Estimates from a network trained on simulations for real and hypothetical materials:

Calculations on a (10-14)-oriented surface of CeNa$_4$S$_8$Y$_3$ [R-3m, rhombohedral] (from the bulk band edges) with ML-hybrid DFT (HSE06) yield an E$_{vac}$ − E$_{VBM}$ of 4.76 eV.
Calculations on a (120)-oriented surface of GaNa$_3$O$_5$Si [Pna2$_1$, orthorhombic] (from the bulk band edges) with ML-hybrid DFT (HSE06) yield an E$_{vac}$ − E$_{VBM}$ of 6.41 eV.
Calculations on a (10-1)-oriented surface of CO$_6$Zr$_2$ [C2/m, monoclinic] (from the bulk band edges) with ML-DFT (r2SCAN) yield an E$_{vac}$ − E$_{VBM}$ of 7.01 eV.
Calculations on the (100) surface of ScAl2AgSe4S [P41] (from the bulk band edges) with ML-r²SCAN+rVV10 yield an E$_{vac}$ − E$_{VBM}$ of 6.12 eV.
Calculations on the (111) surface of Sr3CaNd2Bi2O12 [P-1] (from the bulk band edges) with ML-DFT (r2SCAN) (remark: 4f levels left out) yield an E$_{vac}$ − E$_{VBM}$ of 5.96 eV.
With ML-r²SCAN+rVV10, we obtain for a (100)-oriented surface of BiS$_6$Sc$_3$ [P2$_1$/m, monoclinic] (from the bulk band edges) an E$_{vac}$ − E$_{VBM}$ of 5.62 eV.
With ML-DFT (r2SCAN), we obtain for the (100) surface of Sc2VO4(PO4) [I-4m2] (from the bulk band edges) an E$_{vac}$ − E$_{VBM}$ of 8.14 eV.
With ML-hybrid DFT (HSE06), we obtain for a (111)-oriented surface of alphaII-oxovanadium(V) phosphate (from the bulk band edges) an E$_{vac}$ − E$_{VBM}$ of 9.30 eV.
Calculations on a (001)-oriented surface of Ba$_2$CuO$_8$P$_2$ [C2/m, monoclinic] (from the bulk band edges) with ML-hybrid DFT (HSE06) yield an E$_{vac}$ − E$_{VBM}$ of 6.89 eV.
With ML-hybrid DFT (HSE06), we obtain for a (010)-oriented surface of iron diphosphide [Pnnm, orthorhombic] (from the bulk band edges) an E$_{vac}$ − E$_{VBM}$ of 6.43 eV.
Calculations on a (001)-oriented surface of F$_8$H$_2$KNp [P-1, triclinic] (from the bulk band edges) with ML-r²SCAN+rVV10 yield an E$_{vac}$ − E$_{VBM}$ of 7.74 eV.
With ML-hybrid DFT (HSE06), we obtain for a (1110)-oriented surface of CdS$_5$Zn$_4$ [I-4m2, tetragonal] (from the bulk band edges) an E$_{vac}$ − E$_{VBM}$ of 6.65 eV.
Calculations on a (11-20)-oriented surface of H$_{18}$Mg$_3$W$_2$ [R-3c, rhombohedral] (from the bulk band edges) with ML-DFT (r2SCAN) yield an E$_{vac}$ − E$_{VBM}$ of 6.74 eV.
With ML-hybrid DFT (HSE06), we obtain for the (0001) surface of K4NaCl5 [R-3m] (from the bulk band edges) an E$_{vac}$ − E$_{VBM}$ of 7.19 eV.
Calculations on a (100)-oriented surface of Ag$_3$PSe$_4$ [I-43m, cubic] (from the bulk band edges) with ML-hybrid DFT (HSE06) yield an E$_{vac}$ − E$_{VBM}$ of 5.73 eV.
With ML-r²SCAN+rVV10, we obtain for a (101)-oriented surface of In$_2$SnTe [I-42d, tetragonal] (from the bulk band edges) an E$_{vac}$ − E$_{VBM}$ of 4.62 eV.